Estimates for ideal, clean interfaces

| Formula | Functional | Remark | Work of separation [J/m²] |
|---|---|---|---|
| TiRe (110)/Li2Se (111) interface | surrogate r²SCAN+rVV10 | this method failed a lab check: work of separation | 0.9 |